Estimates, from a fitted model

Table. ML-estimated thermal conductivity λ [W/(cm K)].
Cd0.4Ca0.6F2 = 0.0295
Br2Cs2F4Ti = 0.0083
La0.01Ca1.99Nb2O7 = 0.0147
Ag10AlS11Y3 = 0.00416
KYbV2Te7 (P21/c) = 0.0062
NbNdSe4 = 0.0107
BeGa1.982Sc0.018O4 (Pnma) = 0.108
Y1.12Ir0.98Sb0.225Al0.675 = 0.104